ML-HSE06 hybrid DFT predicts that a Hg antisite on the Zn site (Hg_Zn) in Zn2HgSe3 [P42/mnm] (remark: further charges may be stable) has a transition level above valence band (+1/0) of 0.01 eV.